Surrogate-model predictions

With estimated r2SCAN+rVV10, we obtain for YPt3(111) on a SrZnO2(001) substrate (remark: this method failed a lab check: work of separation) a work of separation (WoS) of 1.82 J/m². With estimated r2SCAN+rVV10, we obtain for Sn(100) deposited on Sr-terminated SrHfO3(101) (remark: this method failed a lab check: a work of adhesion's change between two substrates) an interfacial cleavage energy of 0.78 J/m².